These calculated values have been blurred a little, so none is exact.

The n-SBH change for As for Si in plane 5 (site 2, with 3 Ge and 1 Si as neighbours) at a contact of amorphous Ni0.50(Si,Ge)0.50 on Si0.5Ge0.5, sample 4, according to approximate HSE06+SOC, is -1.29 eV.
The approximate r²SCAN (VASP, relaxed) result for the n-SBH change of substitutional Sn on Si site 1 (3 Ge and 1 Si neighbors) in layer 1 of the a-Ti0.50(Si,Ge)0.50/Si0.5Ge0.5 interface (sample 15) is -0.09 eV.
For the arsenic dopant replacing silicon at film site 1, next to 3 Ti and 2 Si atoms, in sample 7 of an amorphous Ti0.50Si0.50 contact to silicon, approximate HSE06+SOC gives the n-SBH change as about -0.01 eV.
Property: n-SBH change; system: Sn substituting for Si in plane 3 (site 3, 4 Si neighbors) at the a-Ni0.50Si0.50/Si interface, sample 4; approximate r²SCAN (VASP, relaxed, k points: 4, spin orbit: False) value: about -0.04 eV.
If you need the n-SBH change for the S-for-Ge substitution at plane 4, site 4 (3 Ge + 1 Si coordination) in a-Ti0.50(Si,Ge)0.50-on-Si0.5Ge0.5 contact sample 2, approximate r²SCAN (VASP, relaxed) gives -0.2 eV.
The entry for P substituting for Ge in an amorphous Ti0.50(Si,Ge)0.50 contact film on Si0.5Ge0.5 (sample 6, site 6, 5 Ti and 2 Si neighbors) records the approximate HSE06 (VASP, unrelaxed, cutoff ev: 420, datasets: semicore, k points: 2) n-SBH change as about 0.04 eV.
Note that the approximate HSE06+SOC n-SBH change for substitutional Sn on Si site 1 (1 Ge and 3 Si neighbors) in layer 3 of the a-Ti0.50(Si,Ge)0.50/Si0.5Ge0.5 interface (sample 13) is about 0.1 eV.
